Surrogate-model predictions

With surrogate r2SCAN+rVV10, we obtain for Mg(0001) on Y2Si2O7(110) (thortveitite structure) (remark: this method failed a lab check: a work of adhesion's change between two substrates) a reversible work per unit area to separate the interface into two free surfaces of 0.8 J/m².

With surrogate r2SCAN+rVV10, we obtain for a tetragonal PtS(100)/tetragonal KN₃(100) stack a work per unit area to separate the interface into two free surfaces of 0.6 J/m².

Calculations on an orthorhombic Ru₄Si₃(001)/orthorhombic ScGe(010) stack with surrogate r2SCAN+rVV10 yield a work per unit area to separate the interface into two free surfaces of 3.4 J/m².

Calculations on a cubic HoMg(100)/hexagonal Dy(0001) stack with surrogate r2SCAN+rVV10 yield a work per unit area to separate the interface into two free surfaces of 2.1 J/m².